Surrogate-model predictions

ML-estimated r²SCAN+rVV10 run on In(101) bonded to PtSi(011) (remark: this method has passed no lab check, and failed one on pairs that react) finished: work of separation = 1.61 J/m²
ML-estimated r²SCAN+rVV10 run on fcc Cu(111)/β-Mo2N(101) interface finished: work of separation = 3.73 J/m²
ML-estimated r²SCAN+rVV10 run on hexagonal Ta2GaC(0001)/cubic Pd13Te3(111) interface finished: work of separation = 4.35 J/m²
ML-estimated r²SCAN+rVV10 run on hcp Tl(10-10)/hexagonal LaGa2(0001) interface finished: work of separation = 1.61 J/m²
ML-estimated r²SCAN+rVV10 run on cubic CaS(100)/cubic BaSnO3(110) interface finished: work of separation = 0.93 J/m²
ML-estimated r²SCAN+rVV10 run on P63/mmc Ti3SiC2(0001) on Pm-3m LuMg(100) finished: work of separation = 3.69 J/m²
ML-estimated r²SCAN+rVV10 run on CuZn(110) bonded to CoSi(001) (remark: this method has passed no lab check, and failed one on pairs that react) finished: work of separation = 2.99 J/m²
ML-estimated r²SCAN+rVV10 run on tetragonal TaP(103)/orthorhombic SrZnO2(100) interface (remark: this method failed a lab check: work of separation) finished: work of separation = 1.11 J/m²